Formula	Space group	Method	Result
KNi3ScSi3O10(OH)2	P1	ML-r2SCAN+U	mean electron mass 2.0 m_e
Zr2Sc21B30Te10	C2/m	ML-r²SCAN	shear modulus 85 GPa